{"formula": "ScPd2", "sg": "Pnma", "xc": "ML-r2SCAN meta-GGA", "ρ(300 K) [uOhm cm]": 16}